Estimates, from a fitted model

For each compound: ML-estimated a-axis lattice constant [ångströms]; ML-estimated temperature of fusion [K]; ML-estimated thermal conductivity [W/mK]
SrSiRh₃ (space group #221): 4.507 1694 20.3
HoMgSiH (space group #129): 4.955 1486 16.6
Ba₃Bi₅O₁₅ (space group #127): 6.53 1430 2.93
SiIr₃Ge₂ (space group #191): 5.344 1598 13.0
ScV2Cd4 (space group I4/mmm): 7.38 1221 14.9
ErSc₂Sn (space group #225): 5.680 1768 10.8
Y₅AgS₈ (space group #220): 9.95 1824 1.83
Pr₁.₂Nd₀.₈Zn₆Ge₃ (space group #189): 8.43 1281 2.57
Ti0.95Si0.05P (space group Fm-3m): 4.944 2112 16.1
CeSiPt₂ (space group #225): 5.187 1862 10.0
DyNi₂Pd₂₀ (space group #227): 7.31 1673 42.7
RbInTe2 (space group I-42d): 8.87 992 1.01
Dy2H2C (space group P-3m1): 3.859 1697 4.59
Ni2HgGeTe4 (space group I-42m): 7.03 900 1.19
YbRuPO (space group #129): 3.796 1936 5.5
O₃Pd₀.₉₈₉N₀.₉₅Br₀.₀₅ (space group #221): 7.85 621 3.21
Ir₃N (space group #221): 3.310 2034 39.3
KCr(SeO₄)₂ (space group #147): 5.342 1010 2.66
SrCoF₆ (space group #148): 7.21 762 1.91
NdRu₁.₁₃Fe₀.₈₇Si₂ (space group #139): 4.100 1833 18.7
Na₂Te₂O₇ (space group #227): 10.89 1198 3.16
Ba4ZrAs4 (space group P-43n): 10.66 1718 0.95
LiWH₆ (space group #148): 6.48 535 4.67
SbI4F (space group I-4): 10.36 428 0.487
Ba₂Mg₃Pd (space group #194): 7.15 887 13.0
Li₇I₃O₂ (space group #139): 4.417 1011 1.43
BiSn₂ (space group #140): 6.73 481 12.0
Na2WZr8 (space group R-3c): 8.34 1504 10.0
Pd₁.₀₁₂₅Sn₀.₀₉₇₅Mn₀.₈₇₇₅Te₁.₀₁₂₅ (space group #216): 7.62 1136 1.54
Ga₄GeC₄ (space group #186): 3.628 1348 8.7
Rb₂KGaF₆ (space group #166): 7.47 1210 1.54
LiScCl₄ (space group #88): 6.85 764 1.78